* amorphous Ti₂₁.₂Ta₁₀.₄O₆₈.₄: ML-r²SCAN+rVV10 (remark: a learned potential made the glass) mass per unit volume 5.5 g cm⁻³
* LiAlBPN4 (I-4): ML-r2SCAN shear elastic modulus 165 GPa
* amorphous As10Ge6Se84: ML-r²SCAN+D3 (remark: a learned potential made the glass) E_form 0.0 eV per atom
* orthorhombic Th₂Zr₃ intermetallic (Cmcm), (010) facet: ML-r2SCAN WF 3.2 eV
* 4H-structured SiC(10−10)–CoAl(110) interface: ML-r²SCAN+rVV10 with HSE06 band edges n-type Schottky barrier height 1.7 eV
* monoclinic bismuth ruthenium selenide (BiRuSe) (P2₁/c), I-for-Se substitution (I_Se), under the most favorable growth conditions for the defect: ML-r²SCAN with HSE06 band edges (remark: further charges may be stable) formation energy (E_F = E_g/2) 1.6 eV
* hexagonal titanium tin carbide (Ti₆SnC₃) (P6₃/mmc): ML-r2SCAN estimated E_g 0.0 eV
* Ga(100) (Cmce)/InSbS₃(001) (Pnma): ML-r²SCAN+rVV10 with HSE06 band edges (remark: this method failed a lab check) n-type Schottky barrier height 0.2 eV
* Si-terminated La₂SiO₅(010)–Ag(111) interface: ML-r²SCAN+rVV10 (remark: this method failed a lab check) work of interfacial separation per unit area 0.6 J m-2
* hexagonal Ga₆(BO₃)₅F₃ (P6₃/m), T = 300 K: ML-r2SCAN κ_L (isotopically pure) 7 W/(m·K)
* OsO2 on InP(001): ML-r2SCAN γ_int -1.6 J m-2
* ScAlO3 (R3c), interstitial H: an ML model of the study of a defect (r²SCAN, against HSE06's band edges) (remark: further charges may be stable) ΔE_f of the defect at midgap under optimal growth conditions for its formation 1.5 eV